Machine-learning estimates, not calculations

wurtzite ZnO, one Sb atom in place of a host Zn atom next to an interstitial Cr atom / surrogate HSE06 / energy lowering upon pairing, Sb_Zn(+3) + Cr_i(+2) → Sb_Zn–Cr_i(+5) -2.32 eV
diamond cubic Si (Fd-3m), Al_Si-Mn_i complex / surrogate HSE06 / binding energy (positive if they attract) (Fermi level at the conduction band's bottom) 0.55 eV
zinc-blende GaAs, complex of Se at an As site and Si at a Ga site / surrogate HSE06 / binding energy (positive if they attract) (Se_As(+1) + Si_Ga(+1) → Se_As–Si_Ga(+2)) -0.57 eV
cuprite Cu2O, Cu_O-F_i pair / estimated HSE06 / complex binding energy, Cu_O(0) + F_i(-1) → Cu_O–F_i(-1) 0.94 eV
orthorhombic Si2N2O, nearest-neighbor pair of selenium substituting for oxygen and aluminum substituting for silicon / surrogate HSE06 / binding energy (positive if they attract) (Al_Si(0) + Se_O(+1) → Al_Si–Se_O(+1)) 1.87 eV
cubic Y2O3, complex of calcium at an yttrium site and a nickel atom at an interstitial site / ML-HSE06 / binding energy, neutral complex from neutral partners 3.13 eV
zinc-blende InP (F-43m), substitutional As on the In sublattice paired with Na at an In site / ML-estimated HSE06 / defect-pair binding energy for As_In(+2) + Na_In(-2) → As_In–Na_In(0) 1.33 eV
wurtzite AlN, substitutional Zn on the Al site and an interstitial Ni atom on neighbouring sites / ML-predicted HSE06 / binding energy (positive if they attract) (between neutral defects) 2.7 eV
baddeleyite (ZrO2), interstitial F next to interstitial Ni / ML-estimated HSE06 / complex binding energy for total charge -2 0.22 eV
α-Al2O3, Ti_Al-Na_i pair / ML-predicted HSE06 / binding energy associated with Ti_Al(-1) + Na_i(+1) → Ti_Al–Na_i(0) 0.93 eV
β-Si3N4, Li substituting for Si and a single Y atom replacing Si side by side / ML-HSE06 / complex binding energy, Li_Si(-3) + Y_Si(-1) → Li_Si–Y_Si(-4) -1.43 eV
monoclinic HfO2 (P21/c), substitutional Fe on the Hf site with the O vacancy as its nearest neighbour / ML-estimated HSE06 / energy lowering upon pairing, Fe_Hf(-2) + v_O(0) → Fe_Hf–v_O(-2) 0.61 eV
zinc-blende Si<sub>0.5</sub>Ge<sub>0.5</sub>, vanadium replacing Si paired with Ga replacing Ge, long-range-ordered alloy / ML-DFT-HSE06 / binding energy (positive if they attract) (Ga_Ge(-1) + vanadium_Si(0) → Ga_Ge–vanadium_Si(-1)) 0.15 eV
cubic BAs (F-43m), first-neighbour pair formed by an interstitial Mn atom and substitutional Sb on the B site / ML-estimated HSE06 / energy gain upon Sb_B(+1) + Mn_i(+1) → Sb_B–Mn_i(+2) -0.1 eV
hafnon, HfSiO4, F_O substitution beside Cl replacing an O atom / ML-estimated HSE06 / Fermi-level-dependent binding energy at the conduction band's bottom 0.28 eV
tetragonal SrTiO3, Mg-on-Sr substitution as a nearest neighbour of As occupying one O site / ML-predicted HSE06 / binding energy of the -1 complex 0.44 eV
monoclinic Ga2O3, As substituting for Ga paired with a K_i interstitial / ML-estimated HSE06 / neutral binding energy 0.21 eV
h-BN (P63/mmc), N monovacancy and substitutional Mg on the B site on neighbouring sites / estimated HSE06 / binding energy of the pair in charge state -1 3.5 eV
4H-SiC (P63mc), single Be atom replacing Si immediately neighbouring Pd on the Si sublattice / ML-predicted HSE06 / binding energy (positive if they attract) (Be_Si(0) + Pd_Si(0) → Be_Si–Pd_Si(0)) 0.84 eV
rhombohedral LaAlO3 (R-3c), Y on La's site next to interstitial H / estimated HSE06 / binding energy (attraction positive) for Y_La(0) + H_i(-1) → Y_La–H_i(-1) 0.1 eV
bulk 2H-MoS2, Si on S's site next to a vacancy of Mo / ML-estimated HSE06 / binding energy (positive if they attract) (Si_S(0) + v_Mo(0) + h⁺ → Si_S–v_Mo(+1)) 2.95 eV
bixbyite Sc2O3, C on O's site next to a vacancy of O / ML-estimated HSE06 / binding energy (positive if they attract) (C_O(0) + v_O(+2) → C_O–v_O(+2)) 0.77 eV
wurtzite GaN, Al at a Ga site paired with a C interstitial / surrogate HSE06 / complex binding energy, Al_Ga(0) + C_i(+1) → Al_Ga–C_i(+1) 0.12 eV
bulk 2H-WS2, Mg on W's site next to interstitial H / ML-predicted HSE06 / energy gain upon Mg_W(-3) + H_i(+1) → Mg_W–H_i(-2) 2.09 eV
diamond, nearest-neighbor pair of an extra, interstitial sodium atom and a Be_C substitution / estimated HSE06 / charge-conserving binding energy for Be_C(-2) + Na_i(+1) → Be_C–Na_i(-1) 3.11 eV
diamond-cubic Ge, 1NN complex of an interstitial Ni atom with the Sb_Ge substitutional defect / ML-HSE06 / binding energy (positive if they attract) (between neutral defects) -0.07 eV
2H-WSe2, Si occupying one Se site next to Te on the Se sublattice / surrogate HSE06 / charge-neutral pair binding energy 0.17 eV
zinc-blende GaSb, In on Ga's site next to interstitial Ga / surrogate HSE06 / charge-neutral pair binding energy 0.15 eV
c-In2O3, V_O-F_i pair / ML-estimated HSE06 / binding energy (positive if they attract) (Fermi level at the conduction band's bottom) 1.43 eV
zircon (ZrSiO4), Sb occupying one Zr site adjacent to Mo occupying one Si site / estimated HSE06 / complex binding energy with E_F at mid-gap -0.13 eV
InGaZnO4 (P2/m), beryllium substituting for indium next to iron substituting for gallium, an ordered alloy / ML-predicted HSE06 / fixed-charge binding energy for Be_In(+1) + Fe_Ga(+1) → Be_In–Fe_Ga(+2) 0.12 eV
alpha-quartz O2Si, defect pair of interstitial vanadium and Cd incorporated on the Si sublattice / ML-HSE06 / association energy for (Cd_Si–vanadium_i) (q = -1) formed from Cd_Si (q = -2) + vanadium_i (q = +1) (isolated defects minus complex) 3 eV